Q: What does ML-r2SCAN give for an AuRe gate electrode on ZrO2, with 7 interfacial O atoms per nm² (remark: a learned potential made the glass; this method failed a lab check)?
A: The effective work function of the metal on the dielectric is 5.5 eV.

Task: estimate the ML-r2SCAN result for La3Ir on amorphous Al2O3 with 2 O/nm² between them (remark: a learned potential made the glass; this method failed a lab check).
Answer: effective work function of the metal on the dielectric 3.2 eV

Task: estimate the ML-r2SCAN result for a crystalline RuAg gate electrode on Al2O3 (remark: a learned potential made the glass; this method failed a lab check).
Answer: effective work function of the metal on the dielectric 4.5 eV

Q: What does ML-r2SCAN give for a crystalline MoAlC2 gate electrode on ZrO2, with 7 interfacial O atoms per nm² (remark: a learned potential made the glass; this method failed a lab check)?
A: The effective work function of the metal on the dielectric is 4.1 eV.

Q: What does ML-r2SCAN give for a HfMo gate electrode on HfO2, with 7 interfacial O atoms per nm² (remark: a learned potential made the glass; this method failed a lab check)?
A: The effective work function of the metal on the dielectric is 3.7 eV.

Q: What does ML-r2SCAN give for a NiPt gate electrode on ZrO2 (remark: a learned potential made the glass; this method failed a lab check)?
A: The effective work function of the metal on the dielectric is 4.8 eV.

Task: estimate the ML-r2SCAN result for crystalline Ir3WC4 on amorphous HfO2 (remark: a learned potential made the glass; this method failed a lab check).
Answer: effective work function of the metal on the dielectric 4.5 eV

Q: What does ML-r2SCAN give for a Nb3Cu gate electrode on Al2O3, with 2 interfacial O atoms per nm² (remark: a learned potential made the glass; this method failed a lab check)?
A: The effective work function of the metal on the dielectric is 4.0 eV.

Q: What does ML-r2SCAN give for a crystalline Al3Zr gate electrode on Al2O3 (remark: a learned potential made the glass; this method failed a lab check)?
A: The effective work function of the metal on the dielectric is 3.7 eV.

Task: estimate the ML-r2SCAN result for a Sr3Ir gate electrode on Al2O3, with 4.5 interfacial O atoms per nm² (remark: a learned potential made the glass; this method failed a lab check).
Answer: effective work function of the metal on the dielectric 3.2 eV

Q: What does ML-r2SCAN give for a crystalline HfLu gate electrode on ZrO2 (remark: a learned potential made the glass; this method failed a lab check)?
A: The effective work function of the metal on the dielectric is 3.5 eV.

Q: What does ML-r2SCAN give for a crystalline MoZrN2 gate electrode on HfSiO4 (remark: a learned potential made the glass; this method failed a lab check)?
A: The effective work function of the metal on the dielectric is 3.8 eV.

Task: estimate the ML-r2SCAN result for SbSi3 on amorphous ZrO2 (remark: a learned potential made the glass; this method failed a lab check).
Answer: effective work function of the metal on the dielectric 3.9 eV

Task: estimate the ML-r2SCAN result for a crystalline VN gate electrode on HfO2 (remark: a learned potential made the glass; this method failed a lab check).
Answer: effective work function of the metal on the dielectric 4.1 eV

Q: What does ML-r2SCAN give for BaPt on amorphous HfO2 with 4.5 O/nm² between them (remark: a learned potential made the glass; this method failed a lab check)?
A: The effective work function of the metal on the dielectric is 3.8 eV.

Q: What does ML-r2SCAN give for a Zn3Si gate electrode on HfO2 (remark: a learned potential made the glass; this method failed a lab check)?
A: The effective work function of the metal on the dielectric is 3.8 eV.